Surrogate-model predictions

orthorhombic strontium pyroniobate (010)/rhombohedral KErS$_{2}$(10$\bar{1}$4)
functional: surrogate r²SCAN+rVV10
work of separation: 0.75 J/m²

oP$_{10}$-CrB$_{4}$(001)/B2 ErMg(111)
functional: surrogate r²SCAN+rVV10
work of separation: 3.73 J/m²

orthorhombic Zr$_{2}$Se(110)/bcc niobium(110)
functional: surrogate r²SCAN+rVV10
work of separation: 2.99 J/m²

Fm-3m SnTe(110) on P-4m2 CdZnTe2(112) [zincblende (110)]
functional: surrogate r²SCAN+rVV10
work of separation: 0.57 J/m²

tetragonal Y$_{2}$BiO$_{2}$(001)/rhombohedral bismuth(0001)
functional: surrogate r²SCAN+rVV10
work of separation: 1.5 J/m²

tetragonal barium orthoplumbate (110)/cubic germanium telluride (111)
functional: surrogate r²SCAN+rVV10
work of separation: 0.81 J/m²

tetragonal platinum(II) sulfide (101)/monoclinic lanthanum niobate (110)
functional: surrogate r²SCAN+rVV10
work of separation: 0.7 J/m²

tetragonal CoPt(101)/hexagonal beryllium oxide (11$\bar{2}$0)
functional: surrogate r²SCAN+rVV10
remark: this method failed a lab check: work of separation
work of separation: 0.7 J/m²

orthorhombic dinickel germanide (100)/δ-Ni$_{2}$Si(001)
functional: surrogate r²SCAN+rVV10
work of separation: 3.63 J/m²

orthorhombic AuSn$_{4}$(010)/orthorhombic chromium monoboride (010)
functional: surrogate r²SCAN+rVV10
work of separation: 3.1 J/m²

CsCl-type NdCd(100)/tetragonal CuAu(001)
functional: surrogate r²SCAN+rVV10
work of separation: 3.08 J/m²

tetragonal Cr$_{5}$B$_{3}$(001)/trigonal Ni$_{2}$In$_{3}$(0001)
functional: surrogate r²SCAN+rVV10
work of separation: 3.33 J/m²